Surrogate-model predictions

Task: estimate the ML-HSE06 result for a defect pair of gallium-site zinc and the oxygen self-interstitial (Zn$_\text{Ga}$–O$_\text{i}$) in β-gallia in C2/m.
Answer: E$_b$ (positive means attraction) for Zn$_\text{Ga}^{+1}$ + O$_\text{i}^{+1}$ -> (Zn$_\text{Ga}$–O$_\text{i}$)$^{+2}$ 0.43 eV

Q: What does estimated HSE06 give for a defect pair of a chromium interstitial and a hydrogen interstitial (Cr$_\text{i}$–H$_\text{i}$) in alpha-aluminium oxide?
A: The E$_b$ (positive means attraction) for Cr$_\text{i}^{+1}$ + H$_\text{i}^{+1}$ -> (Cr$_\text{i}$–H$_\text{i}$)$^{+2}$ is -0.11 eV.